KAgZrTeSeS in No. 11 by ML-r2SCAN+rVV10 -> resistivity scaling figure of merit ρλ for the best axis 378 ×10⁻¹⁶ Ω m²